Surrogate-model predictions

[ML-predicted HSE06 hybrid DFT] cubic gallium monoarsenide, Mo at the Ga position next to In at the Ga position (remark: shallow levels aren't counted): (+/0) charge transition level above the VBM = 0.75 eV
[ML-estimated HSE06 hybrid DFT] zinc-blende cadmium(II) telluride, Ga at the Te position next to Be at the Cd position: complex binding energy ((Be_Cd-Ga_Te)^{×} from Be_Cd^{×} + Ga_Te^{×}, energy cost of separating the pair) = 0.18 eV